monolayer BiOCl in contact with NbN(100) by ML-r²SCAN+rVV10 with HSE06 band edges (remark: this method failed a lab check) => Ec − EF at the interface -0.64 eV
Pt(111) on ζ-Fe2N-structured Mo2C(111) by ML-r²SCAN+rVV10 (remark: this method failed a lab check) => W_sep 4.08 J/m2